A fitted model's guesses for materials that may not exist (not simulated directly).

When Ag$_6$Sb$_{23}$Te$_{30}$Se$_{41}$ glass is calculated with ML-r2SCAN+rVV10 (remark: a learned potential made the glass), the mass density is 5.62 g cm⁻³.
We ran ML-r2SCAN on the (001) facet of triclinic HgIn$_3$Sm$_2$LaO$_{10}$ (P$\bar{1}$) (from the bulk band edges) (remark: 4f levels left out) and found that its ionization energy is 5.72 eV.
We ran ML-r2SCAN on HfIr3 on GaN(000-1) and found that its energy per unit interface area is 1.58 J m-2.
We ran ML-HSE06 on cubic SnMnSr$_8$F$_{20}$ (Fm$\bar{3}$m) and found that its high-frequency relative permittivity is 2.23.
We ran ML-r2SCAN on triclinic PtBi$_2$Se$_2$ (P1) and found that its shear modulus μ is 16.4 GPa.
We ran ML-r2SCAN with HSE06 band edges on Na on Mg's site in BaMgF4 (Cmc21) (remark: further charges may be stable) and found that its acceptor ionization energy (0/−) is 2.57 eV.
When single-layer WS$_2$ on a VN (100) electrode is calculated with ML-r2SCAN+rVV10, the work of adhesion W$_{adh}$ for rigid separation is 0.57 J m-2.
When the (210) surface of HgPo (Pnnm) is calculated with ML-r2SCAN, the work function φ is 4.60 eV.